Surrogate-model predictions

{"formula": "hexagonal La(0001)/TbZn(111)", "xc": "estimated r2SCAN+rVV10", "work of separation [J m⁻²]": 2.1}